ML-r2SCAN+D3 predicts that amorphous Sb13Ge11Te62Se14 (remark: a learned potential made the glass) has an estimated Eg excluding tail states of 1.00 eV.
ML-HSE06 hybrid DFT predicts that melt-quenched amorphous LaAlSiTaOx (La:Al:Si:Ta = 41:31:14:14) (remark: a learned potential made the glass) has an estimated electronic band gap taking tail states into account of 5.41 eV.